Estimates, from a fitted model

For each compound: ML-estimated elastic modulus [GPa]; ML-estimated Debye characteristic temperature [kelvin]; ML-estimated mean atomic volume [Å^3]
AlH2N 77 600 10.33
PdSrO3 150 396 12.34
Hf0.04Zr0.96B2 (P6/mmm) 519 902 10.20
Cu0.0003SiB0.0147C1.017 420 1093 10.35
TiSmP3O10 120 468 13.09
PtCo4Mn5 230 410 12.61
IrAlMn2 220 379 13.69
Ga12Zr 90 269 17.79